Estimated by a model fitted to DFT

Compound & System & Method & Remark & Transition level above valence band (-3/-4) [eV] \\
\hline
monoclinic HfO2 & nearest-neighbor pair of an iron interstitial and a vacancy on the hafnium site & ML-predicted HSE06 & shallow levels aren't counted & 5.14 \\